ML-PBEsol+SOC predicts that La4Sb3 (I-43d) has an intrinsic resistivity at 300 K of 167 μΩ·cm. ML-r²SCAN+rVV10 predicts that the (11-2) face of BaBiSb (P21/m) has a WF of 3.5 eV. ML-r²SCAN predicts that amorphous In33.9Ti5.1O61 (remark: a learned potential made the glass) has an ε_s of 18. ML-r²SCAN+rVV10 gives Ac7NaI12 (R-3) a modulus of rigidity (G) of 9 GPa. ML-r²SCAN gives WReAlO (P4/nmm) an estimated electronic band gap of 0.0 eV. ML-HSE predicts that Ti11H14F3NO3 (P21) has an estimated electronic band gap of 0.2 eV. ML-r²SCAN+rVV10 with HSE06 band edges gives PtSi(101)/BeTe(110) (remark: this method failed a lab check) a φ_Bn of 1.6 eV. ML-HSE gives ZnPb2F6 (I4/mcm) a high-frequency dielectric constant of 3.0.